Estimates for ideal, clean interfaces

Compound	Theory	Remark	Ideal work of separation [J m⁻²]
cubic ScPd₃(110)/tetragonal AgIn₅Se₈(001)	ML-r2SCAN+rVV10	this method failed a lab check: work of separation	1.6
R-3m Ti5Al2C3(0001) on Fm-3m LaMg3(111)	ML-r2SCAN+rVV10	-	2.4
Sc(0001)/Ti-ended orthorhombic perovskite-type CaTiO₃(010)	ML-r2SCAN+rVV10	this method failed a lab check: a work of adhesion's change between two substrates	2.9
bcc Cs(100)/body-centered cubic V(100)	ML-r2SCAN+rVV10	-	0.7
NaCl-type TbN(100)/monoclinic MgWO₄(110)	ML-r2SCAN+rVV10	-	1.3
tetragonal Nb₃Si₂(111)/tetragonal TiAl₃(101)	ML-r2SCAN+rVV10	-	3.8
rhombohedral Zr₃O(11-23)/orthorhombic Ba₃P₄(100)	ML-r2SCAN+rVV10	this method failed a lab check: work of separation	2.5
cubic TbHg(100)/rutile-type IrO₂(110)	ML-r2SCAN+rVV10	-	5.8